Machine-learning estimates, not calculations

crystal & method & remark & interfacial work of separation [J/m^2] \\
\hline
fcc Au(100) on a tetragonal BaTiO$_{3}$(110) substrate & estimated r²SCAN+rVV10 & this method failed a lab check: work of separation & 0.77 \\
P21/m HfS3(001) on I4/mmm KAgO(101) & estimated r²SCAN+rVV10 & - & 0.29 \\